These calculated values have been blurred a little, so none is exact.

Approximate DFT (r2SCAN) | Mn migration by the vacancy mechanism in Pt (Fm-3m, fcc, on Pt's site, paired with a vacancy of Pt) (remark: In r2SCAN the guest polarises the host, so that the supercell has 16 Bohr magnetons at the lowest form, and 8 at the saddle) | diffusivity activation energy E<sub>A</sub> | about 2.1 eV
Evaluating the diffusivity activation energy E<sub>A</sub> for diffusion of cobalt-site silicon via cobalt vacancies in hcp cobalt metal (#194) with approximate DFT (r2SCAN) gives about 2.55 eV.
The short answer is that the approximate DFT (r2SCAN) diffusivity activation energy E<sub>A</sub> for diffusion of aluminum-site platinum via aluminum vacancies in fcc aluminium (#225) is 2.2 eV.
The approximate DFT (r2SCAN) functional places the diffusivity activation energy E<sub>A</sub> for diffusion of tantalum-site chromium via tantalum vacancies in bcc elemental tantalum (#229) at 4.08 eV.
The approximate DFT (r2SCAN) result for the diffusivity activation energy E<sub>A</sub> of Ag migration by the vacancy mechanism in Pt (Fm-3m, fcc, on Pt's site, paired with a vacancy of Pt) is about 1.82 eV.
Within approximate DFT (r2SCAN), the diffusivity activation energy E<sub>A</sub> for diffusion of silver-site indium via silver vacancies in fcc metallic silver (#225) comes to 0.69 eV.
Estimated diffusivity activation energy E<sub>A</sub> for diffusion of molybdenum-site germanium via molybdenum vacancies in bcc molybdenum (#229) (approximate DFT (r2SCAN)): about 4.09 eV.
Checked the approximate DFT (r2SCAN) diffusivity activation energy E<sub>A</sub> for diffusion of niobium-site zinc via niobium vacancies in bcc columbium (#229) and got about 2.39 eV.
For diffusion of titanium-site magnesium via titanium vacancies in hcp titanium (#194), approximate DFT (r2SCAN) gives the diffusivity activation energy E<sub>A</sub> as about 3.2 eV.
Approximate DFT (r2SCAN) predicts the diffusivity activation energy E<sub>A</sub> for diffusion of iridium-site titanium via iridium vacancies in fcc iridium (#225) to be 4.06 eV.
Q: What is the approximate DFT (r2SCAN) diffusivity activation energy E<sub>A</sub> for diffusion of iridium-site zinc via iridium vacancies in fcc iridium (#225)? A: 3.81 eV.
Our approximate DFT (r2SCAN) estimate of the diffusivity activation energy E<sub>A</sub> for diffusion of titanium-site molybdenum via titanium vacancies in hcp titanium (#194) is 2.41 eV.
Here the diffusivity activation energy E<sub>A</sub> for diffusion of rhodium-site silver via rhodium vacancies in fcc elemental rhodium (#225) is given by approximate DFT (r2SCAN) as about 4.00 eV.
Within the approximate DFT (r2SCAN) approximation, the diffusivity activation energy E<sub>A</sub> for diffusion of ruthenium-site tin via ruthenium vacancies in hcp elemental ruthenium (#194) takes the value about 4.86 eV.
